ML estimates for possibly hypothetical materials.

Task: estimate the ML model of a learned potential result for amorphous Se-Ge-Te-Si (32 at.% Ge, 21 at.% Te and 9 at.% Si, balance Se).
Answer: mass per unit volume 4.46 g cm⁻³

Task: estimate the ML model of a learned potential result for amorphous Se-As-Ga-Te-Ge (19 at.% As, 12 at.% Ga, 10 at.% Te and 5 at.% Ge, balance Se).
Answer: mass per unit volume 4.52 g cm⁻³

Q: What does an ML model of a learned potential give for amorphous Sb19Ge18As5Se58?
A: The mass per unit volume is 4.67 g cm⁻³.

Task: estimate the ML model of a learned potential result for amorphous Se-Si-S-As (31 at.% Si, 22 at.% S and 6 at.% As, balance Se).
Answer: mass per unit volume 2.66 g cm⁻³

Q: What does an ML model of a learned potential give for amorphous S-Si-Ge-Se (18 at.% Si, 16 at.% Ge and 16 at.% Se, balance S)?
A: The mass per unit volume is 2.40 g cm⁻³.

Task: estimate the ML model of a learned potential result for amorphous S-Si-Ga (11 at.% Si and 5 at.% Ga, balance S).
Answer: mass per unit volume 1.96 g cm⁻³

Task: estimate the ML model of a learned potential result for amorphous Te-As-Ge-S (26 at.% As, 25 at.% Ge and 11 at.% S, balance Te).
Answer: mass per unit volume 4.83 g cm⁻³

Task: estimate the ML model of a learned potential result for amorphous silicon lanthanum titanium oxide (La/(Si+La+Ti) = 0.29, Ti/(Si+La+Ti) = 0.14).
Answer: mass per unit volume 3.72 g cm⁻³

Q: What does an ML model of a learned potential give for amorphous YAlON (36.9 at.% Y, 7 at.% Al, 36.4 at.% O and 19.6 at.% N)?
A: The mass per unit volume is 4.74 g cm⁻³.

Q: What does an ML model of a learned potential give for amorphous S-Ge-Si-Ga (33 at.% Ge, 19 at.% Si and 5 at.% Ga, balance S)?
A: The mass per unit volume is 2.95 g cm⁻³.

Q: What does an ML model of a learned potential give for amorphous silicon aluminum scandium oxide (Al/(Si+Al+Sc) = 0.33, Sc/(Si+Al+Sc) = 0.05)?
A: The mass per unit volume is 2.40 g cm⁻³.

Q: What does an ML model of a learned potential give for amorphous Si96Sc4 oxynitride with 33% N?
A: The mass per unit volume is 2.60 g cm⁻³.

Task: estimate the ML model of a learned potential result for amorphous Ge-As-Si-Te-Ga (24 at.% As, 18 at.% Si, 17 at.% Te and 4 at.% Ga, balance Ge).
Answer: mass per unit volume 4.71 g cm⁻³

Task: estimate the ML model of a learned potential result for amorphous As-Te-S (43 at.% Te and 13 at.% S, balance As).
Answer: mass per unit volume 4.94 g cm⁻³

Task: estimate the ML model of a learned potential result for amorphous Te-S-As-Si (15 at.% S, 10 at.% As and 3 at.% Si, balance Te).
Answer: mass per unit volume 5.18 g cm⁻³

Q: What does an ML model of a learned potential give for amorphous Se-Te-As-Sb (26 at.% Te, 21 at.% As and 9 at.% Sb, balance Se)?
A: The mass per unit volume is 4.92 g cm⁻³.

Q: What does an ML model of a learned potential give for amorphous tantalum yttrium oxide (Y/(Ta+Y) = 0.29)?
A: The mass per unit volume is 6.09 g cm⁻³.

Task: estimate the ML model of a learned potential result for amorphous silicon magnesium yttrium oxide (Mg/(Si+Mg+Y) = 0.3, Y/(Si+Mg+Y) = 0.25).
Answer: mass per unit volume 3.36 g cm⁻³

Task: estimate the ML model of a learned potential result for amorphous Sb11Ge8Se58S23.
Answer: mass per unit volume 3.95 g cm⁻³

Task: estimate the ML model of a learned potential result for amorphous tellurium aluminum oxide (Te₀.₇₉Al₀.₂₁O₁.₈₉₅).
Answer: mass per unit volume 4.39 g cm⁻³

Task: estimate the ML model of a learned potential result for amorphous S-Te-Ge-Si (35 at.% Te, 14 at.% Ge and 10 at.% Si, balance S).
Answer: mass per unit volume 3.61 g cm⁻³

Task: estimate the ML model of a learned potential result for amorphous Si44Y43Sr13 oxide.
Answer: mass per unit volume 3.96 g cm⁻³

Task: estimate the ML model of a learned potential result for amorphous Ge29Te21Se50.
Answer: mass per unit volume 4.40 g cm⁻³

Task: estimate the ML model of a learned potential result for amorphous Y47Al35Si18 oxide.
Answer: mass per unit volume 4.00 g cm⁻³